{"formula": "ordered Cs2Rb0.5K0.5Sb", "sg": "#187", "xc": "ML-r2SCAN+rVV10", "ΔE_f [eV/atom]": -0.53}
{"formula": "BaAuP", "sg": "P63/mmc", "xc": "ML-r2SCAN+rVV10", "ΔE_f [eV/atom]": -1.05}
{"formula": "Hf7TaTi8Ir8Pd8", "sg": "#14", "xc": "ML-r2SCAN", "ΔE_f [eV/atom]": -0.80}
{"formula": "Pd7As", "sg": "#225", "xc": "ML-r2SCAN", "ΔE_f [eV/atom]": -0.12}
{"formula": "Ba2InAg2", "sg": "R-3", "xc": "ML-r2SCAN", "ΔE_f [eV/atom]": -0.34}
{"formula": "ordered CaCu2Al1.5Ga0.5", "sg": "#115", "xc": "ML-r2SCAN", "ΔE_f [eV/atom]": -0.27}
{"formula": "AgCu3Ta4O12", "sg": "#204", "xc": "ML-r2SCANh", "ΔE_f [eV/atom]": -2.28}
{"formula": "LiPu2F8", "sg": "#12", "xc": "ML-r2SCAN", "ΔE_f [eV/atom]": -3.87}
{"formula": "Ac14H10IrN8O2", "sg": "#12", "xc": "ML-r2SCAN+rVV10", "ΔE_f [eV/atom]": -1.31}
{"formula": "Hf10NbZn6Tc", "sg": "C2", "xc": "ML-r2SCAN", "ΔE_f [eV/atom]": -0.21}
{"formula": "Rb3MgScHfO6", "sg": "Pna21", "xc": "ML-r2SCAN", "ΔE_f [eV/atom]": -2.78}
{"formula": "In8GaSn6", "sg": "P-3m1", "xc": "ML-r2SCAN", "ΔE_f [eV/atom]": 0.09}
{"formula": "LiZrPtAl", "sg": "#216", "xc": "ML-r2SCAN", "ΔE_f [eV/atom]": -0.97}
{"formula": "HfAu4Zn", "sg": "C2/m", "xc": "ML-r2SCAN", "ΔE_f [eV/atom]": -0.41}
{"formula": "Ag4Co4InSn3", "sg": "P-43m", "xc": "ML-r2SCAN", "ΔE_f [eV/atom]": 0.16}
{"formula": "Y2Cr5InGa10Br4Cl8", "sg": "#36", "xc": "ML-r2SCAN", "ΔE_f [eV/atom]": -0.97}
{"formula": "Ta2LiGa", "sg": "Amm2", "xc": "ML-r2SCAN", "ΔE_f [eV/atom]": -0.10}
{"formula": "Ti9Ga2Al", "sg": "#123", "xc": "ML-PBEsol", "ΔE_f [eV/atom]": -0.32}
{"formula": "Cs3K2OsO6", "sg": "#12", "xc": "ML-r2SCAN", "ΔE_f [eV/atom]": -1.51}
{"formula": "La2Hg2Ge2O", "sg": "#139", "xc": "ML-r2SCAN", "ΔE_f [eV/atom]": -1.23}
{"formula": "Mn2Pd3S6", "sg": "#166", "xc": "ML-r2SCAN", "ΔE_f [eV/atom]": -0.55}
{"formula": "Mg14TiCu", "sg": "P-6m2", "xc": "ML-r2SCAN", "ΔE_f [eV/atom]": 0.08}
{"formula": "Ba2LaCo2Si2Se", "sg": "#166", "xc": "ML-r2SCAN", "ΔE_f [eV/atom]": -0.88}
{"formula": "GaGe", "sg": "#36", "xc": "ML-r2SCAN", "ΔE_f [eV/atom]": 0.03}